Estimated by a model fitted to DFT

## yttrium orthosilicate (−111) with a platinum(111) overlayer
ML-estimated r²SCAN+rVV10 results
remark: this method failed a lab check: a work of adhesion's change between two substrates
work of separation W_sep: 1.23 J/m²

## cubic Mo3Ge(100)/cubic cesium lead bromide (110) interface
ML-estimated r²SCAN+rVV10 results
remark: this method failed a lab check: work of separation
work of separation W_sep: 1.17 J/m²

## B-terminated yttrium diboride (0001) with an aluminum(111) overlayer
ML-estimated r²SCAN+rVV10 results
remark: this method has passed no lab check, and failed one on pairs that react
work of separation W_sep: 3.79 J/m²

## tetragonal barium trisulfide (001)/tetragonal potassium tetrachloropalladate(II) (001) interface
ML-estimated r²SCAN+rVV10 results
work of separation W_sep: 0.21 J/m²

## tetragonal Pd4Se(100)/tetragonal BaCu2O2(100) interface
ML-estimated r²SCAN+rVV10 results
remark: this method failed a lab check: work of separation
work of separation W_sep: 1.79 J/m²

## hexagonal cadmium sulfide (11-20)/cubic yttrium dititanate (110) interface
ML-estimated r²SCAN+rVV10 results
work of separation W_sep: 0.42 J/m²

## I-42d CuInTe2(110) on P63/mmc BaNiO3(10-10)
ML-estimated r²SCAN+rVV10 results
work of separation W_sep: 0.42 J/m²

## Cmcm ZrTe5(010) on R-3m LiPb(10-11)
ML-estimated r²SCAN+rVV10 results
work of separation W_sep: 1.02 J/m²

## cubic ruthenium aluminide (111)/cubic yttrium dihydride (111) interface
ML-estimated r²SCAN+rVV10 results
work of separation W_sep: 3.01 J/m²

## hexagonal NbAu2(10-10)/α-BaCu2S2(001) interface
ML-estimated r²SCAN+rVV10 results
remark: this method failed a lab check: work of separation
work of separation W_sep: 3.53 J/m²

## cubic scandium monosulfide (100)/cubic sodium fluoride (100) interface
ML-estimated r²SCAN+rVV10 results
remark: this method failed a lab check: work of separation
work of separation W_sep: 0.26 J/m²

## antiperovskite Ti3InN(110)/body-centered tetragonal indium(101) interface
ML-estimated r²SCAN+rVV10 results
work of separation W_sep: 2.79 J/m²

## orthorhombic zirconium monosilicide (111)/hexagonal YCu5(10-10) interface
ML-estimated r²SCAN+rVV10 results
work of separation W_sep: 2.73 J/m²

## WC-type molybdenum phosphide (0001)/CaCu5-type YCo5(0001) interface
ML-estimated r²SCAN+rVV10 results
work of separation W_sep: 4.75 J/m²

## tetragonal TiGa3(001)/tetragonal lanthanum copper oxyselenide (102) interface
ML-estimated r²SCAN+rVV10 results
remark: this method failed a lab check: work of separation
work of separation W_sep: 1.43 J/m²

## tetragonal HfSiS(001)/PbFCl-type neodymium oxychloride (001) interface
ML-estimated r²SCAN+rVV10 results
remark: this method failed a lab check: work of separation
work of separation W_sep: 0.28 J/m²